Estimates, from a fitted model

For each compound: ML-estimated Poisson ratio; ML-estimated thermal conductivity k [W/mK]
Mo5As3: 0.30 11
Cu4.7618Li11.6582Si4: 0.23 32
C6Cu3N6Ti: 0.35 1.9
H4O6PtS2: 0.29 2.7
GaFe3Si3Au3: 0.34 8.0
F: 0.27 2.3
Ba0.92Ni4Sn11.01Sb0.99: 0.28 16
MgN4WZr: 0.30 5.3
Ru2FeAl: 0.29 25
Dy5Cu2Si3: 0.25 6.9
cubic Hf2O2Ta3Ti3 (Fm-3m, cubic): 0.29 16
Y0.9Ca0.1CrO3: 0.27 3.9
Cu2C: 0.33 26
Hf0.25Ge0.75O2: 0.30 7.4
Tb1.5Eu0.5Ni3Si5: 0.24 12
Zr2Hf3Ge3N2: 0.25 16
HfCdCu: 0.30 22
Ti2ZnGa3: 0.24 23
Mn0.97Ir0.03: 0.21 5.3
ZrTiV: 0.37 14
BaGe(PtO3)3: 0.32 4.6
Ca2CoN2O: 0.28 3.7
Sr4PdO6: 0.27 2.1
orthorhombic Li2CdP4S12 (Pnma, orthorhombic): 0.28 1.3